Crystal, Symmetry, Case, Functional, Remark, Result
La2Mg5Ag3, Cmc21, "Ag migration by the vacancy mechanism, path: the easiest", ML-r2SCAN on a learned potential's paths, -, migration barrier 1.00 eV
PdSi (011) covered by AgMg (110), -, -, ML-r2SCAN+rVV10, this method failed a lab check, work of separation 2.13 J/m²
β-(Al0.25Ga0.75)2O3/β-(Al0.75In0.25)2O3 interface on β-Al1.25Ga0.75O3(010), -, -, an ML model of a dielectric-dependent hybrid + SOC, this method failed a lab check, electron barrier from the first layer into the second 0.22 eV
hexagonal Fe8Mg8Pd15Pt, P63/mmc, (20-23) surface plane, ML-r²SCAN, -, work function 4.17 eV
monoclinic O17Sb2Sn2Sr2Y4, Cm, -, ML-r2SCANh, without LO-TO splitting, top optical phonon 772 cm⁻¹
W2PdS3, P63/mmc, -, ML-r²SCAN, -, predicted band gap 0.00 eV
tetragonal CaGa4NiPd4, P4/mmm, (1 0 3) surface plane, ML-r²SCAN, -, work function 4.18 eV
triclinic AgCu2F8Ru, P-1, -, ML-r²SCAN, -, mean electron mass 10.0 electron masses
In0.8125Al0.1875As0.4375P0.5625/AlSb interface on In0.375Al0.625Sb(001), -, -, ML-HSE06 + SOC, this method failed a lab check, electron barrier from the first layer into the second 1.01 eV
Ca4La2Fe9Si12, P-6m2, -, ML-r²SCAN, -, plasma frequency 1.44 eV
orthorhombic AuGa5Sr2, Cmcm, -, ML-r²SCAN, -, predicted band gap 0.00 eV
cubic GeNaZn2, Fm-3m, (1 1 1) surface plane, ML-r²SCAN, -, adsorption energy of F by r2SCAN -1.55 eV